Predictions of a model fitted to DFT for real and hypothetical materials:

Task: estimate the ML-r2SCAN on a learned potential's paths result for migration of the platinum vacancy in Ni5Pt3 (R-3m, #166) (path: the easiest).
Answer: migration energy barrier 1.31 eV

Task: estimate the ML-r2SCAN+rVV10 result for IrTeSe (R3m).
Answer: B0 63 GPa